Surrogate-model predictions

At the surrogate DFT-HSE06 level, a complex of strontium substituting for silicon and vanadium at an interstitial site in 4H-silicon carbide (space group P6₃mc) shows a pair binding energy ((Sr_Si–vanadiumᵢ)[+] formed from Sr_Si[-] + vanadiumᵢ[2+], energy released on pairing) of 2.79 eV.

At the estimated DFT-r2SCAN level, Ta migration by the interstitial mechanism in Al2O3 (space group C2/m) (θ-phase, charge +1) shows a migration barrier of 1.07 eV.